amorphous Hf$_{0.54}$Al$_{0.33}$Zr$_{0.13}$O$_x$N$_y$ (N/(N+O) = 0.41) was studied in ML-r²SCAN+rVV10 (remark: a learned potential made the glass), where its volumetric mass density equals 7.55 g cm⁻³.

Within ML-r2SCAN meta-GGA, amorphous B$_{32}$Fe$_{55}$Ta$_{13}$ (remark: a learned potential made the glass) is found to have a volumetric mass density of 9.18 g cm⁻³.

Within ML-r²SCAN+rVV10, amorphous Cu52Zr31La17 oxide (remark: a learned potential made the glass) is found to have a volumetric mass density of 5.80 g cm⁻³.

amorphous Bi$_{0.84}$Si$_{0.09}$Ti$_{0.07}$O$_{1.58}$ was studied in ML-r²SCAN+rVV10 (remark: a learned potential made the glass), where its volumetric mass density equals 7.85 g cm⁻³.

Within ML-r²SCAN+rVV10, amorphous Sb$_{27}$Se$_{46}$Te$_{27}$ (remark: a learned potential made the glass) is found to have a volumetric mass density of 5.38 g cm⁻³.

Within ML-r²SCAN+rVV10, amorphous Zr$_{0.7}$Si$_{0.16}$Al$_{0.1}$Hf$_{0.04}$O$_{1.95}$ (remark: a learned potential made the glass) is found to have a volumetric mass density of 4.98 g cm⁻³.

amorphous Sn$_{0.58}$Ga$_{0.31}$In$_{0.11}$O$_{1.79}$ was studied in ML-r²SCAN+rVV10 (remark: a learned potential made the glass), where its volumetric mass density equals 6.32 g cm⁻³.

Within ML-r2SCAN meta-GGA, amorphous Fe77B10Nb13 (remark: a learned potential made the glass) is found to have a volumetric mass density of 7.72 g cm⁻³.

amorphous Sb26Se65Si9 was studied in ML-r²SCAN+rVV10 (remark: a learned potential made the glass), where its volumetric mass density equals 4.68 g cm⁻³.

Within ML-r²SCAN+rVV10, amorphous Hf$_{0.47}$Ba$_{0.3}$Al$_{0.18}$Ti$_{0.05}$O$_{1.61}$ (remark: a learned potential made the glass) is found to have a volumetric mass density of 6.63 g cm⁻³.

Within ML-r²SCAN+rVV10, amorphous Ti$_{0.47}$Si$_{0.31}$Ba$_{0.22}$O$_{1.78}$ (remark: a learned potential made the glass) is found to have a volumetric mass density of 3.80 g cm⁻³.

amorphous B$_{0.64}$La$_{0.36}$O$_x$N$_y$ (N/(N+O) = 0.59) was studied in ML-r²SCAN+rVV10 (remark: a learned potential made the glass), where its volumetric mass density equals 4.45 g cm⁻³.

amorphous As$_{13}$S$_{87}$ was studied in ML-r²SCAN+rVV10 (remark: a learned potential made the glass), where its volumetric mass density equals 2.30 g cm⁻³.

amorphous Ta54Co46 oxide was studied in ML-r²SCAN+rVV10 (remark: a learned potential made the glass), where its volumetric mass density equals 7.09 g cm⁻³.

amorphous In$_{13}$S$_{44}$Sb$_{43}$ was studied in ML-r²SCAN+rVV10 (remark: a learned potential made the glass), where its volumetric mass density equals 4.91 g cm⁻³.

amorphous Ti$_{0.71}$Nb$_{0.29}$O$_{2.145}$ was studied in ML-r²SCAN+rVV10 (remark: a learned potential made the glass), where its volumetric mass density equals 4.15 g cm⁻³.